Neural-network predictions for known or invented materials:

Au5Bi4 (space group I4/mmm); ML-r2SCAN; ε″ (interband, 3 eV): 13